Properties predicted by machine learning for possibly hypothetical materials (not first-principles results)

compound & space group & theory & remark & highest-frequency Γ mode without LO–TO splitting [cm^-1] \\
\hline
monoclinic ThLa$_3$O$_5$N & #11 & ML-r2SCAN meta-GGA & without LO-TO splitting & 619 \\
C9H18Cl2N6OS & P-1 & ML-r2SCAN+rVV10 & without LO-TO splitting & 3424 \\
monoclinic IrNaF$_5$ & #15 & ML-r2SCAN meta-GGA & without LO-TO splitting & 644 \\
cubic Mg$_4$AgSb$_3$O$_{12}$ & #229 & ML-r2SCAN meta-GGA & without LO-TO splitting & 769 \\
monoclinic Bi$_8$Cu$_3$Ga$_4$Ho$_6$O$_{30}$ & #8 & ML-r2SCAN meta-GGA & without LO-TO splitting & 709 \\
rhombohedral potassium zinc trifluoride & #148 & ML-r2SCAN meta-GGA & without LO-TO splitting & 452 \\
BaZnCl2F2 & Cmc21 & ML-r2SCAN meta-GGA & without LO-TO splitting & 422 \\
triclinic ZrZnSe$_3$ & #1 & ML-r2SCAN+rVV10 & without LO-TO splitting & 266 \\
monoclinic ScBi$_3$Se$_6$ & #11 & ML-r2SCAN+rVV10 & without LO-TO splitting & 220 \\
orthorhombic Zn$_5$B$_3$O$_9$Br & #20 & ML-r2SCAN meta-GGA & without LO-TO splitting & 1349 \\
triclinic HgLiRbS$_2$ & #2 & ML-r2SCAN+rVV10 & without LO-TO splitting & 419 \\
Al2MoO6 & Pca21 & ML-r2SCAN meta-GGA & without LO-TO splitting & 935 \\